Rough figures, taken from calculations and perturbed at random

formula & symmetry & system & functional & remark & result \\
\hline
monoclinic HfO2 & P21/c & S on O's site next to Si on Hf's site & approximate hybrid DFT (HSE06) & S_O–Si_Hf(+4) has rearranged away from the named sites; a level of S_O–Si_Hf may be missing & binding energy E$_b$ ((S$_{\mathrm{O}}$-Si$_{\mathrm{Hf}}$)$^{••••}$ from S$_{\mathrm{O}}^{••••}$ + Si$_{\mathrm{Hf}}^{×}$, isolated defects minus complex) 3.69 eV \\
bixbyite In$_2$O$_3$ & - & germanium substitutional on indium next to a zirconium substitutional on indium & approximate hybrid DFT (HSE06) & - & binding energy E$_b$ (E$_F$ at the CBM, isolated defects minus complex) -0.13 eV \\
MgO & Fm-3m & B on Mg's site next to Ti on Mg's site & approximate hybrid DFT (HSE06) & B_Mg–Ti_Mg(-2) has rearranged away from the named sites; the host may rearrange around B_Mg–Ti_Mg(-2); some electrons of B_Mg–Ti_Mg(-2) may be the host's own; B_Mg–Ti_Mg can rearrange into a lower defect; some electrons of B_Mg(-2) may be the host's own & binding energy E$_b$ ((B$_{\mathrm{Mg}}$-Ti$_{\mathrm{Mg}}$)′′ from B$_{\mathrm{Mg}}$′′ + Ti$_{\mathrm{Mg}}^{×}$, isolated defects minus complex) 1.75 eV \\
4H-SiC & - & phosphorus substitutional on carbon next to interstitial hydrogen & approximate hybrid DFT (HSE06) & - & binding energy E$_b$ ((P$_{\mathrm{C}}$-H$_{\mathrm{i}}$)$^{••}$ from P$_{\mathrm{C}}^{•}$ + H$_{\mathrm{i}}^{•}$, isolated defects minus complex) -0.56 eV \\
HfZrO$_4$ & No. 7 & lanthanum substitutional on hafnium next to interstitial hydrogen, ordered arrangement of the alloy atoms & approximate hybrid DFT (HSE06) & the host may rearrange around La_Hf–H_i(+2); the host may rearrange around La_Hf(+1) & binding energy E$_b$ ((La$_{\mathrm{Hf}}$-H$_{\mathrm{i}}$)$^{••}$ from La$_{\mathrm{Hf}}^{•}$ + H$_{\mathrm{i}}^{•}$, isolated defects minus complex) -0.02 eV \\
hexagonal La$_2$O$_3$ & - & fluorine substitutional on oxygen next to a nitrogen substitutional on oxygen & approximate hybrid DFT (HSE06) & the host may rearrange around F_O–N_O(+6); F_O–N_O(+6) may not be converged; the host may rearrange around N_O(+7); N_O(+7) may not be converged & binding energy E$_b$ (Fermi level at the host's own trapped hole's level, isolated defects minus complex) -1.02 eV \\
α-Al$_2$O$_3$ & - & carbon substitutional on aluminum next to a zinc substitutional on aluminum & approximate hybrid DFT (HSE06) & - & binding energy E$_b$ (neutral pair from neutral constituents, isolated defects minus complex) 4.69 eV \\
zinc-blende SiGe & No. 216 & boron substitutional on silicon next to interstitial oxygen, ordered arrangement of the alloy atoms & approximate hybrid DFT (HSE06) & B_Si(-1) can rearrange into a lower defect & binding energy E$_b$ (E$_F$ at the CBM, isolated defects minus complex) 0.02 eV \\
wurtzite GaN & - & vacancy on the nitrogen sublattice next to interstitial hydrogen & approximate hybrid DFT (HSE06) & the atom fills the vacancy & binding energy E$_b$ (E$_F$ at midgap, isolated defects minus complex) 0.91 eV \\
β-Ga2O3 & C2/m & Be on Ga's site next to Ti on Ga's site & approximate hybrid DFT (HSE06) & - & binding energy E$_b$ ((Be$_{\mathrm{Ga}}$-Ti$_{\mathrm{Ga}}$)′ from Be$_{\mathrm{Ga}}$′ + Ti$_{\mathrm{Ga}}^{×}$, isolated defects minus complex) -0.13 eV \\
alpha-quartz SiO2 & P3221 & C on Si's site next to interstitial K & approximate hybrid DFT (HSE06) & - & binding energy E$_b$ ((C$_{\mathrm{Si}}$-K$_{\mathrm{i}}$)$^{×}$ from C$_{\mathrm{Si}}^{×}$ + K$_{\mathrm{i}}^{×}$, isolated defects minus complex) 2.29 eV \\
beta-Si$_3$N$_4$ & - & hafnium substitutional on silicon next to a magnesium substitutional on silicon & approximate hybrid DFT (HSE06) & - & binding energy E$_b$ (neutral pair from neutral constituents, isolated defects minus complex) -0.2 eV \\